Estimates for ideal, clean interfaces

Task: estimate the estimated r²SCAN+rVV10 result for CoGa(110)/Ru5Si3(100).
Answer: work per unit area to separate the interface into two free surfaces 3.66 J/m²

Task: estimate the estimated r²SCAN+rVV10 result for RuO2(100)/InSb(110) (remark: this method failed a lab check: work of separation).
Answer: work per unit area to separate the interface into two free surfaces 1.43 J/m²